# Output of a DFT surrogate for possibly hypothetical materials (not calculations)

When glassy Co65Zr21Al7Nb7 is calculated with ML-DFT (r2SCAN) (remark: a learned potential made the glass; the modulus is about 15% above a fully relaxed glass's), the Young's modulus (Y) is 128 GPa.

We ran ML-r²SCAN+rVV10 on amorphous Sb46Ge22Se32 (remark: a learned potential made the glass) and found that its Young's modulus (Y) is 30 GPa.

We ran ML-r²SCAN+rVV10 on amorphous Ta58Hf39Sc3 oxide (remark: a learned potential made the glass) and found that its Young's modulus (Y) is 111 GPa.

When Al9Se79Te12 glass is calculated with ML-r²SCAN+rVV10 (remark: a learned potential made the glass), the Young's modulus (Y) is 15 GPa.

When B54Si46 glass (density 2.171 g/cm³) is calculated with ML-r²SCAN+rVV10 (remark: a learned potential made the glass), the Young's modulus (Y) is 144 GPa.

We ran ML-r²SCAN+rVV10 on 85.7HfO2-14.3B2O3 glass (mol%) (remark: a learned potential made the glass) and found that its Young's modulus (Y) is 131 GPa.

We ran ML-r²SCAN+rVV10 on 68.4SiO2-18.4Y2O3-13.2Al2O3 glass (mol%) (remark: a learned potential made the glass) and found that its Young's modulus (Y) is 90 GPa.

When Ti42Te20Se38 glass is calculated with ML-r²SCAN+rVV10 (remark: a learned potential made the glass), the Young's modulus (Y) is 49 GPa.

We ran ML-r²SCAN+rVV10 on Ag56Sb26S18 glass (remark: a learned potential made the glass) and found that its Young's modulus (Y) is 42 GPa.

When P75H25 glass (density 1.595 g/cm³) is calculated with ML-r²SCAN+rVV10 (remark: a learned potential made the glass), the Young's modulus (Y) is 25 GPa.

When 57.8SiO2-31.1GeO2-11.1Al2O3 glass (mol%) is calculated with ML-r²SCAN+rVV10 (remark: a learned potential made the glass), the Young's modulus (Y) is 64 GPa.

We ran ML-r²SCAN+rVV10 on 92.3Al2O3-7.7HfO2 glass (mol%) (remark: a learned potential made the glass) and found that its Young's modulus (Y) is 164 GPa.

We ran ML-r²SCAN+rVV10 on S23As18Se59 glass (remark: a learned potential made the glass) and found that its Young's modulus (Y) is 12 GPa.

We ran ML-r²SCAN+rVV10 on 52.5GeO2-11.7Ga2O3-21.2ZnO-14.5WO3 glass (mol%) (remark: a learned potential made the glass) and found that its Young's modulus (Y) is 61 GPa.

We ran ML-r²SCAN+rVV10 on Hf28H19C35B18 glass (density 2.652 g/cm³) (remark: a learned potential made the glass) and found that its Young's modulus (Y) is 288 GPa.

We ran ML-r²SCAN+rVV10 on Ti14Si14Te72 glass (remark: a learned potential made the glass) and found that its Young's modulus (Y) is 21 GPa.

When 75HfO2-25SnO2 glass (mol%) is calculated with ML-r²SCAN+rVV10 (remark: a learned potential made the glass), the Young's modulus (Y) is 144 GPa.

When 41P2O5-23Ta2O5-36.1SiO2 glass (mol%) is calculated with ML-r²SCAN+rVV10 (remark: a learned potential made the glass), the Young's modulus (Y) is 65 GPa.

We ran ML-r²SCAN+rVV10 on La62Si14Te24 glass (remark: a learned potential made the glass) and found that its Young's modulus (Y) is 42 GPa.

We ran ML-r²SCAN+rVV10 on Si45Ga20Te35 glass (remark: a learned potential made the glass) and found that its Young's modulus (Y) is 50 GPa.

We ran ML-r²SCAN+rVV10 on amorphous Ti85Lu15 oxide (remark: a learned potential made the glass) and found that its Young's modulus (Y) is 123 GPa.

When glassy Zr84Ni16 is calculated with ML-DFT (r2SCAN) (remark: a learned potential made the glass; the modulus is about 15% above a fully relaxed glass's), the Young's modulus (Y) is 66 GPa.

We ran ML-r²SCAN+rVV10 on 69.7SnO2-12.4In2O3-18ZnO glass (mol%) (remark: a learned potential made the glass) and found that its Young's modulus (Y) is 120 GPa.

We ran ML-DFT (r2SCAN) on amorphous Ta46Zr39Ni8B7 (remark: a learned potential made the glass; the modulus is about 15% above a fully relaxed glass's) and found that its Young's modulus (Y) is 99 GPa.